Estimates for ideal, clean interfaces

surrogate r2SCAN+rVV10 run on FePd(001) grown on As2O5(100) (remark: this method failed a lab check: work of separation) finished: work of separation = 3.32 J/m²
surrogate r2SCAN+rVV10 run on Yb(111) grown on Ag2MoO4(111) (remark: this method failed a lab check: work of separation) finished: work of separation = 2.37 J/m²